Rough figures, taken from calculations and perturbed at random.

Our approximate r²SCAN estimate of the upper bound on the migration barrier (within the (1 0 0) plane) for migration of the Sc_Hf–Vac_Hf pair in HfO₂ (P2₁/c, monoclinic, q=-5) (remark: The guest and the vacancy have formal charges of one sign, so they may repel, and be kept together only by the definition) is about 3.07 eV.
Going by approximate r²SCAN, the upper bound on the migration barrier (in all three dimensions) for W migration by the interstitial mechanism in InGaZnO4 (P2/m, ordered crystalline, charge +6) (remark: In r2SCAN a form with the displaced host atom further from the guest, or the host further rearranged, lies up to 2.0 eV below the lowest compact form) should be about 3.04 eV.
Our approximate r²SCAN estimate of the upper bound on the migration barrier (in all three dimensions) for interstitial K (Kᵢ) diffusion in InGaZnO₄ (P2/m, ordered crystalline, q=+1) (remark: r2SCAN's barrier changed by -0.36 eV from the smaller supercell to the larger, so it may not be converged in the cell's size; In r2SCAN a form with the displaced host atom further from the guest, or the host further rearranged, lies up to 0.2 eV below the lowest compact form) is about 2.17 eV.
System: interstitial Ni (Niᵢ) diffusion in La₂O₃ (P3̄m1, hexagonal, q=0); functional: approximate r²SCAN; upper bound on the migration barrier (in all three dimensions): about 0.8 eV.
Density functional theory with approximate r²SCAN puts the upper bound on the migration barrier (in all three dimensions) for interstitial F (Fᵢ) diffusion in HfO₂ (P2₁/c, monoclinic, q=+1) (remark: The r2SCAN search in 96 sites also met a path whose top is at only about 1.8 eV; At the highest saddle the closed shell isn't the lowest electronic state; If the spin changes on the way, to 2 unpaired electrons, the barrier in r2SCAN could be as low as 1.86 eV; If the spin changes on the way, to 2 unpaired electrons, the barrier in HSE06 could be as low as 2.31 eV) at 3.1 eV.
The table lists the approximate r²SCAN upper bound on the migration barrier (in all three dimensions) for migration of the Cl_O–Vac_O pair in SnO₂ (P4₂/mnm, rutile, q=+1) (remark: The lowest form has the vacancy as far from the guest as the definition allows, so they may repel, and be kept together only by the definition) as 3.8 eV.
Result for migration of the Li_Zn–Vac_Zn pair in ZnO (P6₃mc, wurtzite, q=-3) (remark: The guest and the vacancy have formal charges of one sign, so they may repel, and be kept together only by the definition), approximate r²SCAN level, upper bound on the migration barrier (in all three dimensions): about 1.3 eV.
Approximate r²SCAN | interstitial N (Nᵢ) diffusion in Y₃Al₅O₁₂ (Ia3̄d, garnet, q=-1) | upper bound on the migration barrier (in all three dimensions) | 0.61 eV
The short answer is that the approximate r²SCAN upper bound on the migration barrier (in all three dimensions) for N migration by the vacancy mechanism in HfSiO4 (I41/amd, zircon-type, on O's site, paired with a vacancy of O, charge +1) (remark: In r2SCAN a form with the empty site further from the guest, or the host further rearranged, lies up to 0.4 eV below the lowest compact form) is 2.53 eV.
